Estimates, from a fitted model

ML-estimated highest optical phonon frequency [cm⁻¹]:
In1 La3 Ni1 Se7 258
In2 Mg1 P2 315
B4 Ga3 S12 Y1 910
Sr3CaNb2O9 825
Na1 O1 Rb1 325
SbKBr6 229
La1.96Pr0.04Br5 185
Cr0.01In0.19Sn0.4Ge0.4Te 155
Hg0.86Cd0.14Se 188
As4 Ge3 288
Pb0.95Sr0.05O1.968 641
SrPb3SnO9 666
Mg7 Na1 O12 821
Au5 K7 O2 302
In2 Ni1 Se4 265
Fe1 K2 Li1 O15 Si6 (Cmce) 1210